Surrogate-model predictions

When an extra, interstitial carbon atom next to interstitial hydrogen in β-Ga2O3 is calculated with ML-predicted HSE06, the complex binding energy with E_F at the host's own trapped hole's level is -0.45 eV.
We ran ML-HSE06 on a Cd atom occupying an In site next to Lu in place of one In atom in zinc-blende InP and found that its pair binding energy (Cd_In(-1) + Lu_In(0) → Cd_In–Lu_In(-1)) is 0.01 eV.